Estimates, from a fitted model

For each compound: ML-estimated ΔH_f [eV/atom]; ML-estimated Debye temperature [kelvins]; ML-estimated volume per atom V₀ [Å³]; ML-estimated bulk modulus [GPa]
ZnRbCl3, -1.84 174 28 15.6
Mn5P2, -0.49 431 12.2 108
ZnLa3 (P63/mmc), -0.18 157 31 33.4
ZnSn2, -0.03 211 24 54
NbSbO5, -2.20 495 12.2 135
CoRbCs3Br6, -1.69 126 38 13.4
Ba6O14Pb3Re, -2.30 258 17.5 77
GaPrBr2O2, -2.54 248 21 48.0
Fe0.204Co0.816Ta3S6, -1.12 306 17.3 94
OCl2, 0.02 158 22 8.8
IrSc3Rb3S8, -1.67 263 24 53
AlScSe3, -1.50 238 25 36.2
GaBrO, -1.71 230 21 28.9
GeSb4O7, -1.52 293 15.9 40.5
Zn4HgSeTe4, -0.53 203 28 51
CsIBr2, -1.17 103 39 8.8